ML estimates

ML-r²SCAN run on Na in Al at 550 K finished: free energy of segregation to grain boundaries = -0.81 eV
ML-r²SCAN run on solid solution of zinc in nickel at a temperature of 600 K finished: free energy of segregation to grain boundaries = -0.17 eV
ML-r²SCAN run on solid solution of carbon in molybdenum at a temperature of 450 K finished: free energy of segregation to grain boundaries = -2.28 eV
ML-r²SCAN run on Rh in Ru at 800 K finished: free energy of segregation to grain boundaries = -0.18 eV
ML-r²SCAN run on solid solution of boron in tantalum at a temperature of 450 K finished: free energy of segregation to grain boundaries = -2.65 eV
ML-r²SCAN run on solid solution of yttrium in silver at a temperature of 600 K finished: free energy of segregation to grain boundaries = -0.40 eV
ML-r²SCAN run on solid solution of platinum in tungsten at a temperature of 900 K finished: free energy of segregation to grain boundaries = -1.70 eV
ML-r²SCAN run on solid solution of mercury in aluminum at a temperature of 900 K finished: free energy of segregation to grain boundaries = -0.42 eV
ML-r²SCAN run on solid solution of cadmium in iridium at a temperature of 650 K finished: free energy of segregation to grain boundaries = -0.81 eV
ML-r²SCAN run on I in Cu at 750 K finished: free energy of segregation to grain boundaries = -1.27 eV
ML-r²SCAN run on solid solution of strontium in palladium at a temperature of 550 K finished: free energy of segregation to grain boundaries = -1.09 eV
ML-r²SCAN run on Ba in Al at 400 K finished: free energy of segregation to grain boundaries = -2.27 eV
ML-r²SCAN run on solid solution of germanium in nickel at a temperature of 650 K finished: free energy of segregation to grain boundaries = -0.37 eV
ML-r²SCAN run on In-doped hcp-Co at 800 K finished: free energy of segregation to grain boundaries = -0.58 eV
ML-r²SCAN run on Mn in hcp Co at 550 K finished: free energy of segregation to grain boundaries = -0.22 eV
ML-r²SCAN run on solid solution of nitrogen in gold at a temperature of 550 K finished: free energy of segregation to grain boundaries = -0.34 eV
ML-r²SCAN run on solid solution of ruthenium in gold at a temperature of 400 K finished: free energy of segregation to grain boundaries = -0.10 eV
ML-r²SCAN run on solid solution of lithium in aluminum at a temperature of 550 K finished: free energy of segregation to grain boundaries = -0.22 eV
ML-r²SCAN run on Se in Au at 850 K finished: free energy of segregation to grain boundaries = -0.45 eV
ML-r²SCAN run on Cu in Ti at 900 K finished: free energy of segregation to grain boundaries = -0.41 eV
ML-r²SCAN run on solid solution of chromium in tantalum at a temperature of 600 K finished: free energy of segregation to grain boundaries = -0.62 eV
ML-r²SCAN run on Pd in Rh at 400 K finished: free energy of segregation to grain boundaries = -0.25 eV
ML-r²SCAN run on S in Al at 500 K finished: free energy of segregation to grain boundaries = -1.07 eV
ML-r²SCAN run on solid solution of lanthanum in silver at a temperature of 550 K finished: free energy of segregation to grain boundaries = -0.94 eV
ML-r²SCAN run on N-doped hcp-Co at 900 K finished: free energy of segregation to grain boundaries = -0.48 eV
ML-r²SCAN run on Nb in Au at 750 K finished: free energy of segregation to grain boundaries = -0.19 eV
ML-r²SCAN run on solid solution of lead in silver at a temperature of 600 K finished: free energy of segregation to grain boundaries = -0.30 eV
ML-r²SCAN run on solid solution of vanadium in palladium at a temperature of 550 K finished: free energy of segregation to grain boundaries = -0.09 eV
ML-r²SCAN run on P in Co at 450 K finished: free energy of segregation to grain boundaries = -0.90 eV
ML-r²SCAN run on solid solution of nitrogen in platinum at a temperature of 800 K finished: free energy of segregation to grain boundaries = -0.33 eV
ML-r²SCAN run on Pt-doped hcp-Co at 900 K finished: free energy of segregation to grain boundaries = -0.24 eV
ML-r²SCAN run on solid solution of calcium in ruthenium at a temperature of 750 K finished: free energy of segregation to grain boundaries = -1.13 eV